ScHf2Mo3O12 in P-1
functional: ML-r2SCAN+U
refractive index at 589 nm: 2.5

La9Sc4Zn24GePt in R3m
functional: ML-r²SCAN
elastic constant (C12): 49 GPa

Na3Sr(SiO3)2Cl in Fd-3
functional: ML-r²SCAN
vibrational free energy (200 K): 56 meV/atom

LaIr10 in P6_3/mmc, (10-14) slab
functional: ML-r²SCAN
tensile surface stress averaged over directions: 2.9 N/m

TlIn4S5Br in Cc
functional: ML-r2SCAN+SOC
valence spin splitting coefficient α: 0.092 eV Å

Sn2Be17 in R-3m
functional: ML-r²SCAN
longitudinal sound speed: 8.4 km/s

Pd4Ru3In in R-3m
functional: ML-r²SCAN
resistivity times mean free path along best axis: 9 ×10⁻¹⁶ Ω m²

Fe2Ge3 in P-4c2, substitutional Sb impurity at the Ge site, in the growth that favours it most
functional: ML-r2SCAN with HSE06 band edges
remark: further charges may be stable
formation energy with Fermi level at valence band top (charge +1): 0.6 eV